YNiF₅ in C2/c by ML-r²SCAN+U shifted to the HSE06 gap => lowest photon energy with direct absorption coefficient α_dir ≥ 1 μm⁻¹ 6.80 eV
MoMn2C2 in Cmcm by ML-r²SCAN => energy of the lowest non-ferromagnetic order relative to the ferromagnetic state -31 meV per magnetic atom
ordered Ba₁.₅Sr₁.₅CrN₄ in P2₁2₁2₁ by ML-r²SCAN => m*_DOS (electrons) 3.5 mₑ
YInSiGeB₂O₁₀ in P1̄ by ML-r²SCAN+U => widest gap in the phonon density of states 88 cm⁻¹
Cr₇Pd in C2/m by ML-r²SCAN+rVV10 => E_coh 3.76 eV atom⁻¹
SiGe₂TeSe₄ in R3̄m by ML-r²SCAN+rVV10 => lowest bulk plasmon energy 16.5 eV
Hf₃S₄ in P6₃/m by ML-r²SCAN => total DOS at the Fermi energy 0.196 per eV per atom
La₂Ag₃Zn₄Ge in P4̄m2 by ML-r²SCAN => R(450 nm) 54.5 %
Ba₂YWO₆ in P1 by ML-r²SCAN+U => elastic modulus c13 99 GPa
Ba₂MgSb₂O₈ in C2/m, Sb self-interstitial by ML-r²SCAN, against HSE06's band edges => distance of the deepest charge transition level from the closer band edge 1.76 eV
LaInSi₂ in P4/mmm by ML-r²SCAN => R(450 nm) 62.8 %
PdYIrO6 in P-31c by ML-r²SCAN => K/μ 2.50
Mn₃VZn₂Pd₃ in P6̄2m by ML-r²SCAN => total DOS at the Fermi energy 0.462 per eV per atom
Ca3Hf2O7 in Ima2 by ML-HSE06 => α_e 18.1 Å³ per formula unit
Na6ZrO5 in I4mm by ML-r²SCAN => hole DOS effective mass 8.4 mₑ
LaPo₃Te₄Mo₃Rh in P1̄ by ML-r²SCAN => θ_D 202 K
Cr6Ni2As3P3S10 in R3 by ML-r²SCAN => highest magnetic moment on any atom 2.82 Bohr magnetons
ScNIn₂ in I4̄m2 by ML-r²SCAN => ε_2 at 3 eV excluding the intraband (Drude) term 13.7
TaOBrCl2 in C2/m by ML-r²SCAN+rVV10 shifted to the HSE06 gap => birefringence value (Δn) at λ = 589 nm 0.231
Sr3AlHSe4 in I4/mcm, at 300 K by ML-r²SCAN => C_V/V 1.50 MJ/(m³ K)
Cs₂Sn₃Hg₃Cl₁₄ in I4̄ by ML-r²SCAN+rVV10 shifted to the HSE06 gap => lowest photon energy with direct absorption coefficient α_dir ≥ 1 μm⁻¹ 3.60 eV
Hg₂TeSiP₄ in I4̄, at 300 K by ML-r²SCAN => median group velocity v_g of the heat carriers 1.67 km/s
LaGa₂V₆ in P6/mmm by ML-r²SCAN => spin polarization of the current 1 %
Sc₆BiP₄ in Cmcm by ML-r²SCAN => elastic modulus c66 65.6 GPa